Estimated by a model fitted to DFT

According to ML-predicted r2SCAN+rVV10, I4/mmm Cs2HgO2(001) on Pnnm OsP2(101) has an ideal work of separation of 0.63 J/m². At the ML-predicted r2SCAN+rVV10 level, Cd (10-11) grown on PrOI (001) (remark: this method failed a lab check: work of separation) shows an ideal work of separation of 0.25 J/m². At the ML-predicted r2SCAN+rVV10 level, Fm-3m Xe(110) on P4/nmm AcOCl(001) shows an ideal work of separation of 0.15 J/m². At the ML-predicted r2SCAN+rVV10 level, Cmcm FeAl6(100) on P21/m Pt6Si5(001) shows an ideal work of separation of 3.02 J/m².